Task: estimate the ML-r2SCAN+rVV10 result for monoclinic Mg₆La₁₂K₂Te₂₅ (space group #15).
Answer: electron effective mass for density of states calculations 1.3 mₑ

Task: estimate the ML-r2SCAN+rVV10 result for C10H11BrN2O2S (space group P-1).
Answer: electron effective mass for density of states calculations 6 mₑ

Q: What does ML-r2SCAN+rVV10 give for monoclinic Nb₃Se₅Br₇ (space group #11)?
A: The electron effective mass for density of states calculations is 4 mₑ.

Q: What does ML-r2SCAN+U give for rhombohedral NiBi₂CO₆ (space group #146)?
A: The electron effective mass for density of states calculations is 2.1 mₑ.

Q: What does ML-r2SCAN+rVV10 give for monoclinic C₈H₅BrN₄ (space group #14)?
A: The electron effective mass for density of states calculations is 7 mₑ.

Task: estimate the ML-r2SCAN+U result for monoclinic W₂Be₄O₉ (space group #15).
Answer: electron effective mass for density of states calculations 5 mₑ

Q: What does ML-r²SCAN give for monoclinic In₁₀Pb₃GeO₂₀ (space group #12)?
A: The electron effective mass for density of states calculations is 0.6 mₑ.

Task: estimate the ML-r²SCAN result for tetragonal ordered AlAs₀.₅Sb₀.₅ (space group #122).
Answer: electron effective mass for density of states calculations 0.7 mₑ

Task: estimate the ML-r²SCAN result for triclinic V₄La₃CaO₉F₃ (space group #2).
Answer: electron effective mass for density of states calculations 6 mₑ

Task: estimate the ML-r²SCAN result for monoclinic Ni₃Fe₂SrO₇ (space group #5).
Answer: electron effective mass for density of states calculations 11 mₑ

Q: What does ML-r²SCAN give for triclinic Sb₆GaNb₃O₁₈ (space group #1)?
A: The electron effective mass for density of states calculations is 3 mₑ.

Task: estimate the ML-r2SCAN+U result for monoclinic Si₂Co₃O₈ (space group #5).
Answer: electron effective mass for density of states calculations 10 mₑ

Q: What does ML-r²SCAN give for tetragonal In₃CuP₂Te₂ (space group #115)?
A: The electron effective mass for density of states calculations is 0.06 mₑ.

Q: What does ML-r²SCAN give for orthorhombic TlZnSb (space group #62)?
A: The electron effective mass for density of states calculations is 0.6 mₑ.

Q: What does ML-r2SCAN+rVV10 give for triclinic C₃₂H₂₈Br₂N₈O₂ (space group #2)?
A: The electron effective mass for density of states calculations is 7 mₑ.

Task: estimate the ML-r2SCAN+U result for rhombohedral V₂Al₂Y₃O₉ (space group #166).
Answer: electron effective mass for density of states calculations 1.3 mₑ